Surrogate-model predictions

Q: What does surrogate DFT-HSE06 give for the Lu–Na complex (Lu$_\text{Hf}$–Na$_\text{Hf}$) in polar orthorhombic hafnium(IV) oxide in Pca2$_{1}$ (remark: shallow levels aren't counted)?
A: The ε(1-/2-) − E$_{v}$ is 1.29 eV.

Q: What does ML-estimated DFT-HSE06 give for the Ca–Ta complex (Ca$_\text{Al}$–Ta$_\text{Al}$) in theta-aluminum(III) oxide in C2/m (remark: shallow levels aren't counted)?
A: The ε(2+/1+) − E$_{v}$ is 0.1 eV.